Predictions of a model fitted to DFT for possibly hypothetical materials.

compound; space group; theory; interband ε2 (3 eV)
ScTiRh2; Fm-3m; ML-r²SCAN; 14.7
Ca2NiPdP2; Pmc21; ML-r²SCAN; 10.0
cubic VFeRuSn; F-43m; ML-r²SCAN; 22.0
monoclinic MgNi₆Ge₂; C2/m; ML-r²SCAN; 9.1
trigonal CoAl₄Mn; P3m1; ML-r²SCAN; 18.6
tetragonal Ca₄YAg; P4/mmm; ML-r²SCAN; 3.10
tetragonal Hf₃Nb₂Ge₂W; P4/mmm; ML-r²SCAN; 17.6
rhombohedral La₃Rh₂Pt; R-3; ML-r²SCAN; 15.4
hexagonal Sc₃AlIr₂In₃; P-62m; ML-r²SCAN; 15.8
orthorhombic PdGa₂; Cmcm; ML-r²SCAN; 16.2
NiV11O18; P1; ML-r2SCAN+U; 1.76
rhombohedral Ir₂C; R-3c; ML-r²SCAN; 14.8